Surrogate-model predictions

## NbAu2(10-11) (P6/mmm) on a SrHfO3(001) (Pnma) substrate
ML-r2SCAN+rVV10 results
remark: this method failed a lab check: work of separation
work of separation (WoS): 1.55 J m-2

## LaAlO3(11−20)–Ca(001) interface
ML-r2SCAN+rVV10 results
remark: this method failed a lab check: a work of adhesion's change between two substrates
interfacial cleavage energy: 1.11 J m-2

## F-43m InP(100) on Amm2 BaTiO3(010)
ML-r2SCAN+rVV10 results
work of separation (WoS): 0.84 J m-2

## YB12(111) (Fm-3m) on a Si(100) (Fd-3m) substrate
ML-r2SCAN+rVV10 results
remark: this method failed a lab check: work of separation
work of separation (WoS): 3.27 J m-2

## Rb2P3(001) (Fmmm) on a MgSe2(100) (Pa-3) substrate
ML-r2SCAN+rVV10 results
work of separation (WoS): 0.44 J m-2

## PtSi(011) (Pnma) on a Cr3C2(001) (Pnma) substrate
ML-r2SCAN+rVV10 results
work of separation (WoS): 3.42 J m-2

## Hf3Te2(001) (I4/mmm) on an YCuS2(100) (Pnma) substrate
ML-r2SCAN+rVV10 results
remark: this method failed a lab check: work of separation
work of separation (WoS): 0.3 J m-2

## Ru(10-10) (P63/mmc) on a CuAu(110) (P4/mmm) substrate
ML-r2SCAN+rVV10 results
work of separation (WoS): 3.9 J m-2

## Im-3m Nb(110) on F-43m BP(100)
ML-r2SCAN+rVV10 results
remark: this method failed a lab check: work of separation
work of separation (WoS): 4.08 J m-2

## F-43m CdTe(110) on P63/mmc WSe2(0001)
ML-r2SCAN+rVV10 results
work of separation (WoS): 0.21 J m-2

## RuO2(110) (P42/mnm) on a CaAg(010) (Cmcm) substrate
ML-r2SCAN+rVV10 results
work of separation (WoS): 2.98 J m-2

## Mo3B2(100) (P4/mbm) on a HoTe(100) (Fm-3m) substrate
ML-r2SCAN+rVV10 results
work of separation (WoS): 2.61 J m-2

## BaS(100) (Fm-3m) on a ZnGa2S4(100) (I-4) substrate
ML-r2SCAN+rVV10 results
work of separation (WoS): 0.26 J m-2

## Hf(10-11) (P63/mmc) on a CuRhO2(01-12) (R-3m) substrate
ML-r2SCAN+rVV10 results
remark: this method failed a lab check: work of separation
work of separation (WoS): 4.48 J m-2

## GaN(110) (F-43m) on an Ag2O3(010) (Fdd2) substrate
ML-r2SCAN+rVV10 results
work of separation (WoS): 2.65 J m-2

## MgPd(100) (Pm-3m) on an YNiSb(100) (F-43m) substrate
ML-r2SCAN+rVV10 results
remark: this method failed a lab check: work of separation
work of separation (WoS): 2.48 J m-2